Surrogate-model predictions for real and hypothetical materials

When Pd2Se (I4/mmm) is calculated with ML-DFT (PBEsol), the enthalpy of formation is -0.19 eV atom⁻¹.
When amorphous SiC:H (71 at.% Si, 7 at.% C and 22 at.% H, ρ = 2.381 g/cm³) is calculated with ML-r2SCAN+rVV10 (remark: a learned potential made the glass), the modulus of elasticity in tension is 112 GPa.
We ran ML-r2SCAN meta-GGA on the neutral zinc vacancy (V_Zn) in La2Zn7InGa3 (P4_132) (Zn-rich conditions) and found that its E_f is 0.29 eV.
We ran ML-r2SCAN meta-GGA on Na2Li8O5 (I4/mmm) and found that its electron effective mass m* is 0.57 m₀.
When SrBiO(YO3) (P2_1/c) is calculated with ML-r2SCAN meta-GGA, the total (electronic + ionic) dielectric constant is 18.1.
When a lithium substitutional on calcium (Li_Ca) in Ca2LaVO6 (C2/m) (defect formation energy minimized over growth conditions) is calculated with ML-r2SCAN with HSE06 band edges (remark: further charges may be stable), the formation energy ΔEf with the Fermi level at the center of the bandgap is 0.93 eV.
When ZnO(000-1) contacted by Ta3B4 is calculated with ML-r2SCAN meta-GGA, the γ_int is -0.53 J/m^2.
We ran ML-r2SCAN meta-GGA on Ba3ZrSc8InGe7 (C2/m) and found that its ωp is 1.38 eV.
When the junction between Si and Al0.8125In0.1875P, (001) orientation, at the in-plane lattice constant of GaAs is calculated with ML-HSE06 + SOC (remark: this method failed a lab check), the valence band step from the second layer to the first layer is 0.66 eV.
We ran ML-r2SCAN meta-GGA on α-Ga2O3(11-20) contacted by Ca2In and found that its γ_int is -4.11 J/m^2.
We ran ML-r2SCAN+rVV10 with HSE06 band edges on Fm-3m SrF2(110) on Fm-3m BaO(100) and found that its valence band step from the substrate to the film is -4.44 eV.
When amorphous lutetium-arsenic-selenium-sulfur (28 at.% Lu, 9 at.% As, 9 at.% Se and 54 at.% S) is calculated with ML-r2SCAN with HSE06's shift (remark: a learned potential made the glass; this method failed a lab check), the predicted optical gap E_opt from Tauc extrapolation is 2.50 eV.
When Cr2Mo2MnC3 (P63/mmc) is calculated with ML-r2SCAN meta-GGA, the enthalpy of formation is -0.04 eV atom⁻¹.
We ran ML-r2SCAN+U on a (311)-oriented K3Ca2F7 surface (C2) (from the bulk band edges) and found that its ionization energy is 7.46 eV.
When Lu3In9Sn6Ge2O34 (P321) is calculated with ML-r2SCAN meta-GGA, the total (electronic + ionic) dielectric constant is 16.7.
When c-BN(001) contacted by Re2P is calculated with ML-r2SCAN meta-GGA, the γ_int is 4.42 J/m^2.
When the Hf(0001) (P6_3/mmc)/MgBr2(0001) (P-3m1) interface is calculated with ML-r2SCAN+rVV10 with HSE06 band edges (remark: this method failed a lab check), the electron injection barrier is 0.98 eV.
We ran ML-r2SCAN meta-GGA on Mg2Pd2Zn (C2/c) and found that its predicted bandgap energy is 0.00 eV.
When a (021)-oriented BaZr5N7 surface (Cmcm) is calculated with ML-r2SCAN meta-GGA, the E_vac − EF is 2.48 eV.
When a (0001)-oriented Ba3Sc7Si37Ni28 surface (R3m) is calculated with ML-BEEF-vdW, on RPBE's structures, the OOH adsorption energy (BEEF-vdW) is 2.57 eV.
When amorphous germanium-arsenic-tellurium-sulfur (23 at.% Ge, 17 at.% As, 46 at.% Te and 14 at.% S) is calculated with ML-r2SCAN+rVV10 (remark: a learned potential made the glass), the formation energy per atom is 0.01 eV atom⁻¹.
We ran ML-r2SCAN meta-GGA on O dissolved in Al at 750 K and found that its free energy of grain boundary segregation is -0.30 eV.
When the a-SiO2/a-HfO2 interface with Dy–Lu oxide interlayer (cation ratio 50:50) is calculated with ML-r2SCAN meta-GGA (remark: a learned potential made the glass; this method failed a lab check; the HfO2 is largely crystalline), the Vt shift is -0.309 V.
We ran ML-r2SCAN meta-GGA on TiNb(VO4)3 (I-43m) and found that its electronic contribution to the dielectric constant is 4.74.
When a (10-11)-oriented Hf2VFe3 surface (R-3m) is calculated with ML-r2SCAN meta-GGA, the γ_surf is 2.65 J/m^2.
When the (211) surface of CsRb2Au3 (P4/mmm) (from the bulk band edges) is calculated with ML-HSE06 hybrid DFT, the ionization energy is 2.99 eV.
We ran ML-r2SCAN meta-GGA on amorphous nickel-molybdenum-hafnium-nitrogen (44 at.% Ni, 28 at.% Mo, 19 at.% Hf and 9 at.% N) (remark: a learned potential made the glass) and found that its formation energy per atom is -0.19 eV atom⁻¹.
When a (001)-oriented KSrAs surface (P4/nmm) is calculated with ML-r2SCAN meta-GGA, the γ_surf is 0.23 J/m^2.
When a stack with a mixed oxide of niobium (50%) and tungsten (50%) between amorphous SiO2 and amorphous HfO2 at a coverage of 3.6×10¹⁴ cations/cm² is calculated with ML-r2SCAN meta-GGA (remark: a learned potential made the glass; this method failed a lab check; the HfO2 is largely crystalline), the Vt shift is -0.215 V.
We ran ML-r2SCAN meta-GGA on the (010) surface of Po14MoPd2O35 (Cc) (from the bulk band edges) and found that its ionization energy is 6.33 eV.
When a (100)-oriented Zn(PmF4)F surface (C2/c) is calculated with ML-r2SCAN+U, the γ_surf is 0.47 J/m^2.
We ran ML-r2SCAN+rVV10 on bilayer CoC2N2S2 (remark: this method failed a lab check) and found that its W_sep is 0.219 J/m^2.